Neural-network predictions (not first-principles results)

Sc2NiO4 (201) surface (Pnma) by ML-r²SCAN → ionization potential 5.14 eV
CaLiScS3 (P21/m), Ca on Li's site by ML-r2SCAN with HSE06 band edges (remark: further charges may be stable) → ε(+/0) − E_v 2.33 eV
In0.375Ga0.625As0.5Sb0.5–In0.1875Al0.8125As0.5625Sb0.4375 heterointerface on InP(001) by ML-HSE06 + spin-orbit coupling (remark: this method failed a lab check) → conduction band discontinuity ΔE_c (positive if higher in In0.1875Al0.8125As0.5625Sb0.4375) 0.63 eV
Pd4Ca5 (001) surface (C2/m) by ML-r²SCAN → work function Φ 2.71 eV
AgScS2 (P-3m1) by ML-HSE06 with spin-orbit coupling where it matters, averaged at 300 K, over all directions → ⟨m_h*⟩ (HSE06) 0.53 m_0
W24N47H (C2) by ML-r²SCAN → formation energy per atom -0.26 eV per atom
AlTiPt2 (Pmmm) by ML-r²SCAN → formation energy per atom -1.03 eV per atom
Th3Se2S (Immm) by ML-HSE06 → predicted VBM–CBM gap 0.00 eV
VMgF3 (I4/mcm) by ML-r2SCAN+U → hole effective mass m_p* 15.3 m_0
Pt3Ba4Si20 (Pm-3n) by ML-r2SCAN, quasi-harmonic to first order → average linear CTE at 300 K (r2SCAN) 9.0 ×10⁻⁶ K⁻¹
Ir3NbTi4 (Im-3m) by ML-r²SCAN → predicted VBM–CBM gap 0.00 eV
Y2GeS (I41/amd), (100) surface by ML-r²SCAN → surface energy σ 0.77 J m-2